Machine-learning estimates, not calculations

compound; theory; remark; result
Al2O3(11−20) (corundum type) covered by Tl(0001); ML-estimated r2SCAN+rVV10; this method failed a lab check: a work of adhesion's change between two substrates; separation work 0.53 J m-2
BaO2(110) with a MoB(001) overlayer; ML-estimated r2SCAN+rVV10; this method failed a lab check: work of separation; ideal work of separation (W_sep) 0.88 J m-2